Likewise, SmCdClO₂ (P2₁/m) possesses an ML-estimated melting temperature of 1800 K.
We note that IrCe has an ML-estimated melting point of 2000 K.